Machine-learning estimates, not calculations

We ran ML-estimated DFT (r2SCAN) on migration of the O_Si–V_Si pair in 4H-SiC (charge state -1) and found that its migration barrier is 6.49 eV.

We ran ML-estimated DFT (r2SCAN) on F migration by the interstitial mechanism in Si2N2O (Cmc21) (orthorhombic, charge +1) and found that its migration barrier is 1.35 eV.

When Mo hopping between interstitial positions in garnet Y₃Al₅O₁₂ (charge state +6) is calculated with ML-DFT (r2SCAN), the migration barrier is 1.89 eV.

When Ni migration by the interstitial mechanism in SiGe (F-43m) (ordered zinc-blende, charge +1) is calculated with estimated DFT (r2SCAN), the migration barrier is 0.32 eV.

We ran surrogate DFT (r2SCAN) on S migration by the vacancy mechanism in HfO2 (P21/c) (monoclinic, on O's site, paired with a vacancy of O, charge -2) and found that its migration barrier is 3.36 eV.

We ran estimated DFT (r2SCAN) on migration of the Ca_B–V_B pair in zinc-blende BAs (charge state +2) and found that its migration barrier is 3.53 eV.

We ran estimated DFT (r2SCAN) on Ca hopping between interstitial positions in rutile GeO₂ (charge state +2) and found that its migration barrier is 0.66 eV.

When migration of the Ta_Cd–V_Cd pair in cadmium telluride CdTe (charge state +1) is calculated with ML-estimated DFT (r2SCAN), the migration barrier is 1.54 eV.

We ran surrogate hybrid DFT (HSE06) on Bi migration by the interstitial mechanism in BN (P63/mmc) (hexagonal, charge +3) and found that its migration barrier is 0.79 eV.

We ran estimated DFT (r2SCAN) on As hopping between interstitial positions in rhombohedral LiTaO₃ (charge state +3) and found that its migration barrier is 1.82 eV.

When Re hopping between interstitial positions in gallium arsenide GaAs (charge state 0) is calculated with estimated hybrid DFT (HSE06), the migration barrier is 1 eV.

When Mn hopping between interstitial positions in zinc selenide ZnSe (charge state +2) is calculated with ML-hybrid DFT (HSE06), the migration barrier is 0.6 eV.

When Nb migration by the vacancy mechanism in MgO (Fm-3m) (rock-salt, on Mg's site, paired with a vacancy of Mg, charge +1) is calculated with ML-hybrid DFT (HSE06), the migration barrier is 3.52 eV.

When migration of the S_O–V_O pair in tetragonal SnO (charge state 0) is calculated with ML-predicted DFT (r2SCAN), the migration barrier is 1.97 eV.

When Cr hopping between interstitial positions in diamond-cubic C (charge state 0) is calculated with ML-DFT (r2SCAN), the migration barrier is 2.38 eV.

We ran ML-estimated DFT (r2SCAN) on Te hopping between interstitial positions in ordered ferroelectric Hf₀.₅Zr₀.₅O₂ (charge state 0) and found that its migration barrier is 0.92 eV.

When B hopping between interstitial positions in tetragonal ZrO₂ (charge state +1) is calculated with estimated DFT (r2SCAN), the migration barrier is 1.26 eV.

We ran ML-estimated DFT (r2SCAN) on Ru hopping between interstitial positions in ordered zinc-blende In₀.₅Ga₀.₅As (charge state +1) and found that its migration barrier is 0.48 eV.

When As hopping between interstitial positions in zircon-type HfSiO₄ (charge state +1) is calculated with surrogate DFT (r2SCAN), the migration barrier is 0.63 eV.

When S hopping between interstitial positions in rhombohedral LaAlO₃ (charge state +2) is calculated with ML-estimated DFT (r2SCAN), the migration barrier is 1.64 eV.

When migration of the Sb_Sn–V_Sn pair in rutile SnO₂ (charge state -3) is calculated with estimated DFT (r2SCAN), the migration barrier is 2.98 eV.